According to ML-r²SCAN, trigonal TiSc<sub>2</sub>Ag<sub>2</sub>S<sub>6</sub> (space group P-31m) (calculated at 300 K) has a frequency at 90% cumulative lattice thermal conductivity of 299 cm⁻¹.

At the ML-r²SCAN level, monoclinic Ba<sub>3</sub>BCAsBr<sub>2</sub> (space group P2<sub>1</sub>) (calculated at 300 K) shows a frequency at 90% cumulative lattice thermal conductivity of 95 cm⁻¹.